Calculated results with some random noise added

[approximate hybrid DFT (HSE06)] β-Ga2O3 in C2/m, no. 12, vacancy–Hf complex (V_O–Hf_Ga): complex binding energy for Hf_Ga[1+] + V_O[0] ⇌ (Hf_Ga-V_O)[1+] (isolated defects minus complex) = -0.77 eV
[approximate hybrid DFT (HSE06)] monoclinic HfO2 in P21/c, Lu on Hf's site next to Sn on Hf's site: complex binding energy for Lu_Hf[1-] + Sn_Hf[0] ⇌ (Lu_Hf-Sn_Hf)[1-] (isolated defects minus complex) = -0.18 eV
[approximate hybrid DFT (HSE06)] 4H-SiC in P6_3mc, no. 186, Ti–F complex (Ti_Si–F_C): complex binding energy for E_F at the CBM (isolated defects minus complex) = 1.93 eV